Estimated by a model fitted to DFT

ML-predicted r2SCAN+rVV10 predicts that I41md NbAs(001) on Pm-3m PaIr3(100) has a W_sep of 4.46 J m⁻².

ML-predicted r2SCAN+rVV10 gives a tetragonal Sn(101)/hexagonal Y5Ge3(10-10) junction a W_sep of 2.17 J m⁻².

ML-predicted r2SCAN+rVV10 gives a hexagonal BN(0001)/cubic Li2Se(111) junction a W_sep of 0.28 J m⁻².

ML-predicted r2SCAN+rVV10 gives Fm-3m Ag(110) on P63/mmc MgMoN2(10-10) (remark: this method failed a lab check: work of separation) a W_sep of 1.41 J m⁻².

ML-predicted r2SCAN+rVV10 gives a triclinic HfZrO4(001) [baddeleyite (001)]/orthorhombic ZnSiN2(010) junction a W_sep of 3.21 J m⁻².

ML-predicted r2SCAN+rVV10 predicts that a rhombohedral KYS2(10-14)/orthorhombic SrZrO3(101) junction has a W_sep of 1.57 J m⁻².

ML-predicted r2SCAN+rVV10 gives a tetragonal SrGa4(101)/hexagonal PdTe(10-10) junction a W_sep of 1.12 J m⁻².

ML-predicted r2SCAN+rVV10 predicts that Pt(001) on Ti-ended Ti2SnC(0001) (211 MAX structure) (remark: this method has passed no lab check, and failed one on pairs that react) has a W_sep of 6.58 J m⁻².

ML-predicted r2SCAN+rVV10 predicts that a face-centered cubic Pd(111)/D019 Ti3Al(0001) junction has a W_sep of 5.39 J m⁻².

ML-predicted r2SCAN+rVV10 predicts that a CrB-type TaB(001)/hexagonal PtSb(10-10) junction has a W_sep of 2.62 J m⁻².

ML-predicted r2SCAN+rVV10 predicts that a face-centered cubic Rh(111)/antifluorite Ir2P(110) junction has a W_sep of 4.26 J m⁻².

ML-predicted r2SCAN+rVV10 predicts that a cubic LaSn3(100)/tetragonal ZrSiS(001) junction has a W_sep of 1.07 J m⁻².

ML-predicted r2SCAN+rVV10 gives a hexagonal Re(0001)/orthorhombic ZnGeN2(100) junction (remark: this method failed a lab check: work of separation) a W_sep of 2.85 J m⁻².

ML-predicted r2SCAN+rVV10 gives Pm-3m MgPd(111) on P63/mmc MoSe2(0001) (remark: this method failed a lab check: work of separation) a W_sep of 1.01 J m⁻².

ML-predicted r2SCAN+rVV10 gives a TiAl3-type NbGa3(101)/B2 PrCd(100) junction a W_sep of 2.82 J m⁻².

ML-predicted r2SCAN+rVV10 gives Cmcm FeAl6(100) on Fm-3m DyH2(110) a W_sep of 1.69 J m⁻².

ML-predicted r2SCAN+rVV10 gives an orthorhombic VB(010)/pyrite-type PdAs2(110) junction a W_sep of 3.55 J m⁻².

ML-predicted r2SCAN+rVV10 predicts that a cubic MgAu(111)/tetragonal PaAs2(001) junction has a W_sep of 1.43 J m⁻².

ML-predicted r2SCAN+rVV10 gives I4/m Nb5Te4(110) on Fm-3m Xe(111) (remark: this method failed a lab check: work of separation) a W_sep of 0.19 J m⁻².

ML-predicted r2SCAN+rVV10 gives a tetragonal CuAl2(110)/tetragonal Ag2BaGeS4(110) junction (remark: this method failed a lab check: work of separation) a W_sep of 1.32 J m⁻².

ML-predicted r2SCAN+rVV10 predicts that a monoclinic Sr2Ru3O10(10-1)/cubic SrPd2(100) junction has a W_sep of 3.03 J m⁻².

ML-predicted r2SCAN+rVV10 predicts that a rhombohedral Al2O3(01-12)/trirutile MgSb2O6(101) junction has a W_sep of 1.54 J m⁻².

ML-predicted r2SCAN+rVV10 gives Fm-3m ScSe(100) on Pnma PtSi(011) a W_sep of 1.79 J m⁻².

ML-predicted r2SCAN+rVV10 predicts that R3m NiS(11-20) on P4/nmm LaOBr(001) (remark: this method failed a lab check: work of separation) has a W_sep of 0.26 J m⁻².